Predictions of a model fitted to DFT for known or invented materials (not simulated directly).

With ML-RPBE, we obtain for a (110) slab of RuAs2Sn (P42/mnm) an energy of carbon adsorption with the revised Perdew–Burke–Ernzerhof (RPBE) functional of 3.32 eV.